Estimated by a model fitted to DFT

We ran ML-predicted r2SCAN+rVV10 on a Pm$\bar{3}$m NdCd(110)/P4$_2$/mnm SnO$_2$(100) stack (remark: this method failed a lab check: work of separation) and found that its work of separation is 3.53 J/m². We ran ML-predicted r2SCAN+rVV10 on C2/m TaSb2(10-1) on Pm-3m HoMg(100) and found that its work of separation is 2.48 J/m². We ran ML-predicted r2SCAN+rVV10 on a Li(110) coating on α-MoB-structured MoB(110) (remark: this method has passed no lab check, and failed one on pairs that react) and found that its work of separation is 2.44 J/m². When a P4/mbm Mo$_3$B$_2$(100)/Pm$\bar{3}$n Mo$_3$Ga(100) stack is calculated with ML-predicted r2SCAN+rVV10, the work of separation is 5.23 J/m². We ran ML-predicted r2SCAN+rVV10 on P63/mmc Zr3Al3C5(0001) on P42/mnm TaO2(110) and found that its work of separation is 2.27 J/m². When an I4/mcm Nb$_5$Ge$_3$(211)/Pm$\bar{3}$m TbHg(100) stack is calculated with ML-predicted r2SCAN+rVV10, the work of separation is 3.07 J/m². We ran ML-predicted r2SCAN+rVV10 on a Sn(100) coating on aluminium diboride-structured MgB$_2$(10$\bar{1}$1) (remark: this method has passed no lab check, and failed one on pairs that react) and found that its work of separation is 1.59 J/m². We ran ML-predicted r2SCAN+rVV10 on a Pnma PtSi(100)/I$\bar{4}$2d CuBSe$_2$(101) stack (remark: this method failed a lab check: work of separation) and found that its work of separation is 1.58 J/m². We ran ML-predicted r2SCAN+rVV10 on a Fm$\bar{3}$m Rh$_2$P(100)/Im$\bar{3}$m Ir$_3$Ge$_7$(100) stack and found that its work of separation is 4.04 J/m². We ran ML-predicted r2SCAN+rVV10 on a P4/nmm CuMnAs(001)/I$\bar{4}$2d ZnSnP$_2$(100) stack (remark: this method failed a lab check: work of separation) and found that its work of separation is 1.84 J/m². When CoAl(110) on Zr-ended SrZrO3(101) (orthorhombic perovskite structure) is calculated with ML-predicted r2SCAN+rVV10 (remark: this method failed a lab check: a work of adhesion's change between two substrates), the work of separation is 1.68 J/m². We ran ML-predicted r2SCAN+rVV10 on an Au(001) coating on orthorhombic perovskite-structured YAlO$_3$(001) (remark: this method failed a lab check: a work of adhesion's change between two substrates) and found that its work of separation is 1.02 J/m². We ran ML-predicted r2SCAN+rVV10 on P63/mmc Mg(0001) on P6322 CaTa4O11(11-20) (remark: this method failed a lab check: work of separation) and found that its work of separation is 1.43 J/m². When a K(110) coating on Nb-terminated 211 MAX-structured Nb$_2$AlC(0001) is calculated with ML-predicted r2SCAN+rVV10 (remark: this method has passed no lab check, and failed one on pairs that react), the work of separation is 1.01 J/m². We ran ML-predicted r2SCAN+rVV10 on a P6$_3$/mmc MnSb(10$\bar{1}$0)/P6$_3$/mmc AgAlO$_2$(10$\bar{1}$0) stack (remark: this method failed a lab check: work of separation) and found that its work of separation is 0.7 J/m². When a Cmc2$_1$ WP$_2$(021)/P6$_3$/mmc Ta$_4$AlC$_3$(0001) stack is calculated with ML-predicted r2SCAN+rVV10, the work of separation is 3.57 J/m². We ran ML-predicted r2SCAN+rVV10 on P63mc MoN(10-10) on Pbca PdSe2(001) (remark: this method failed a lab check: work of separation) and found that its work of separation is 1.54 J/m². We ran ML-predicted r2SCAN+rVV10 on a Pnma TiB(001)/P6$_3$/mmc Pt$_2$B(0001) stack and found that its work of separation is 4.29 J/m². We ran ML-predicted r2SCAN+rVV10 on Pm-3m PbTiO3(100) on P63/m Si3N4(10-10) and found that its work of separation is 2.68 J/m². We ran ML-predicted r2SCAN+rVV10 on Cmc21 BaMgF4(010) on Pnma Sb2Se3(101) and found that its work of separation is 0.2 J/m². When Pnma BaCu2Se2(100) on R-3m RbDyS2(0001) is calculated with ML-predicted r2SCAN+rVV10, the work of separation is 0.55 J/m². When a P6$_3$/mmc Hf(0001)/P$\bar{3}$m1 SrMg$_2$As$_2$(0001) stack is calculated with ML-predicted r2SCAN+rVV10 (remark: this method failed a lab check: work of separation), the work of separation is 1.55 J/m². We ran ML-predicted r2SCAN+rVV10 on a P6$_3$/mmc Co(10$\bar{1}$1)/C2/m ZnV$_2$O$_6$(001) stack (remark: this method failed a lab check: work of separation) and found that its work of separation is 1.68 J/m². We ran ML-predicted r2SCAN+rVV10 on a P6$_3$/mmc AlTi$_4$N$_3$(0001)/P4/nmm AgLaOS(001) stack (remark: this method failed a lab check: work of separation) and found that its work of separation is 2.56 J/m².